These calculated values have been blurred a little, so none is exact.

The approximate HSE06 number for the metastable (0/-) CTL above the VBM of C at the B position next to Mg at the B position in BN (F4̄3m) is 5.74 eV.
System: crystalline Y on amorphous HfO2 (remark: a learned potential made the glass); functional: approximate r2SCAN; work of separation with slabs frozen at the interface geometry: about 4.3 J m-2.
As for Sn at the In position next to a vacancy on the In sublattice in bixbyite In₂O₃, the binding energy (neutral defects, energy released on pairing) with approximate HSE06 comes out at about 0.92 eV.
Next is a B-on-N antisite defect next to a N-on-B antisite defect in h-BN, where approximate PBE0 puts the (+/0) CTL above the VBM at 0.53 eV.
In this work, the (-/2-) CTL above the VBM for a vacancy on the B sublattice next to interstitial H in h-BN (P6₃/mmc) at the approximate HSE06 level is about 3.76 eV.
Note that the approximate HSE06 binding energy (As_N⁺ + Zn_Ga⁰ → (As_N–Zn_Ga)⁺, energy released on pairing) for As at the N position next to Zn at the Ga position in GaN (remark: As_N–Zn_Ga can rearrange into a lower defect) is 1.4 eV.
When Ca at the Ga position next to S at the N position in GaN is treated with approximate HSE06, the binding energy (neutral defects, energy released on pairing) is about 3.12 eV.
Approximate HSE06 with spin–orbit coupling puts the electron SBH shift for substitutional P on Ge site 3, coordinated by 1 Ti, 2 Ge and 2 Si, in atomic layer 1 of the Si₀.₅Ge₀.₅/amorphous Ti₀.₅₀(Si,Ge)0.50 interface (sample 17) at -0.2 eV.
The approximate r2SCAN result for the binding energy (Ca_Hf²⁻ + Mg_Hf⁰ → (Ca_Hf–Mg_Hf)²⁻, energy released on pairing) of Ca on Hf's site next to Mg on Hf's site in monoclinic HfO2 (P21/c) (remark: the host may rearrange around Ca_Hf–Mg_Hf(-2)) is about 0.84 eV.
Note on a Mo(100) contact to 1L-h-BN: unrelaxed interfacial cleavage energy with approximate r²SCAN+rVV10 is about 1.68 J m-2.
Method: approximate PBE0; property: binding energy (Al_Si⁻ + C_N⁰ → (Al_Si–C_N)⁻, energy released on pairing); structure: Al at the Si position next to C at the N position in N₂OSi₂ (Cmc2₁); value: 0.06 eV.
Question: For the SiGe (40.625% Ge)–SiSn (3.125% Sn) heterointerface, pseudomorphic on Ge(001), what is the conduction band offset of the second layer with respect to the first layer in approximate HSE06 with spin–orbit coupling? Answer: about -0.09 eV.
With exchange and correlation described by approximate r²SCAN with hybrid band edges, the ΔEc (insulator relative to the semiconductor) for the a-AlGaO₃/InGaAs₂ heterojunction (remark: a learned potential made the glass; this method failed its lab check) is about 1.3 eV.
Method: approximate HSE06; property: binding energy (neutral defects, energy released on pairing); structure: C at the Si position next to N at the O position in low quartz (O₂Si); value: about 1.1 eV.
[approximate r2SCAN] The E(impurity at interface) − E(impurity in bulk Si) for substitutional Al on Ge or Si sites at the Ge/Si(110) interface (1.59×10¹⁴ per cm²) is -0.58 eV.
We report the approximate HSE06 (2-/4-) CTL below the CBM for P on Si's site next to P on Si's site in ZrSiO4 (I41/amd) (remark: some electrons of P_Si–P_Si(-4) may be the host's own; P_Si–P_Si(-4) may not be converged) as about 0.0 eV.
For a system consisting of Se incorporated on the As sublattice at the AlAs-on-GaAs(001) interface (0.78×10¹⁴ per cm²), the approximate r2SCAN E_seg (relative to bulk GaAs) is -0.08 eV.
